These calculated values have been blurred a little, so none is exact

Compound, Space group, System, Functional, Remark, Result
4H-SiC, -, Al_Si-Mg_Si pair, approximate HSE06, -, thermodynamic charge transition level (0/-1) from the valence band 0.83 eV
HfZrO4, Pc, "Al on the Zr site paired with an Al_Zr substitution, an ordered alloy", approximate HSE06, -, binding energy of the complex formed via Al_Zr(-1) + Al_Zr(-1) → Al_Zr–Al_Zr(-2) 0.11 eV
monoclinic HfO2, P21/c, Si-on-Hf substitution in the first coordination shell of a single Sc atom replacing Hf, approximate HSE06, -, ε(-1/-2) measured down from the conduction band edge 1.02 eV
bixbyite In2O3, -, first-neighbour pair formed by N occupying one O site and Hf on the In sublattice, approximate HSE06, Hf_In–N_O(+3) has rearranged away from the named sites, reaction energy gain for Hf_In(+1) + N_O(+2) → Hf_In–N_O(+3) -0.71 eV
monoclinic ZrO2, -, nearest-neighbour pair of Al on the Zr sublattice and Cl on the O sublattice, approximate HSE06, -, (0/-1) level measured from the valence band maximum 4.89 eV
wurtzite AlN, -, one H atom in an interstitial position immediately neighbouring a single Zr atom replacing Al, approximate HSE06, -, energy of the 0/-1 transition above the valence band top 5.24 eV
β-Ga2O3, -, In_Ga-Ti_Ga complex, approximate HSE06, -, binding energy (positive if they attract) (In_Ga(0) + Ti_Ga(0) → In_Ga–Ti_Ga(0)) 0.23 eV
GaN, P63mc, "migration of interstitial tin, wurtzite, charge +4", approximate r2SCAN, "In r2SCAN a form with the displaced host atom further from the guest, or the host further rearranged, lies up to 0.5 eV below the lowest compact form", energy barrier for diffusion (excluding formation) (within the (0 0 1) plane) 1.5 eV
diamond cubic Si, Fd-3m, substitutional Al on the Si site directly beside the S-on-Si substitution, approximate HSE06, -, "binding energy, neutral complex from neutral partners 2.36 eV"
α-Al2O3, -, "complex of hafnium on the aluminum site and an extra, interstitial oxygen atom", approximate HSE06, -, charge-neutral pair binding energy 3.3 eV
alpha-quartz SiO2, -, N substituting for O adjacent to Zr on the Si sublattice, approximate HSE06, -, binding energy of the neutral pair -0.21 eV
rhombohedral LaAlO3, -, Mg_Al-N_O pair, approximate HSE06, -, -1/-2 charge-state transition energy above the VBM 1.76 eV
YF3, Pnma, "interstitial Sn diffusion, orthorhombic, charge 0", approximate r2SCAN, -, rate-limiting migration barrier (along [0 1 0]) 1.1 eV
ZrSiO4, I41/amd, complex of one N atom in place of a host O atom and the La-on-Zr substitution at nearest-neighbour separation, approximate HSE06, -, binding energy (positive if they attract) (between neutral defects) 1.44 eV
InGaZnO4, P2/m, "single Si atom replacing Ga paired with Li on the Zn sublattice at nearest-neighbour distance, an ordered alloy", approximate HSE06, -, "complex binding energy, Li_Zn(0) + Si_Ga(+1) → Li_Zn–Si_Ga(+1) 0.31 eV"
zinc-blende GaAs, F-43m, vacancy left by a missing Ga atom as a nearest neighbour of Si on the As sublattice, approximate HSE06, Si_As–v_Ga(0) can rearrange into a lower defect; Si_As–v_Ga can rearrange into a lower defect, "0/-2 level, VBM-referenced 0.28 eV"